Estimated by a model fitted to DFT

Formula & Method & Remark & Result \\
\hline
interface between Ti(0001) and TaC(001) & estimated r2SCAN+rVV10 & this method has passed no lab check, and failed one on pairs that react & separation work 3.95 J m-2 \\
interface between Ti(0001) and TiSi-terminated Ti5Si3(10−11) & estimated r2SCAN+rVV10 & this method has passed no lab check, and failed one on pairs that react & separation work 4.03 J m-2 \\
interface between K(110) and Ni2Si(101) & estimated r2SCAN+rVV10 & this method has passed no lab check, and failed one on pairs that react & separation work 1.27 J m-2 \\
MoN(10-10)/Ni3Sn4(001) & estimated r2SCAN+rVV10 & - & ideal work of separation (W_sep) 2.2 J m-2 \\
interface between Cd(0001) and Sc-terminated ScB2(0001) & estimated r2SCAN+rVV10 & this method has passed no lab check, and failed one on pairs that react & separation work 2.15 J m-2 \\
Mg(0001)/TaNi3(001) & estimated r2SCAN+rVV10 & - & ideal work of separation (W_sep) 2.91 J m-2 \\
interface between Pt3Sn(111) and SrVO3(110) & estimated r2SCAN+rVV10 & this method has passed no lab check, and failed one on pairs that react & separation work 0.9 J m-2 \\
Nb5Se4(100)/ZrSi2(010) & estimated r2SCAN+rVV10 & - & ideal work of separation (W_sep) 1.1 J m-2 \\